Learned estimates of DFT results for materials that may not exist (not simulated directly):

| crystal | space group | theory | remark | highest phonon wavenumber at q = 0 (without LO–TO splitting) [1/cm] |
|---|---|---|---|---|
| SrTe2O5(SO3)2 | P4mm | ML-r²SCAN | without LO-TO splitting | 1244 |
| LaCo2AlO5 | P6_3/mmc | ML-r²SCAN+U | without LO-TO splitting | 816 |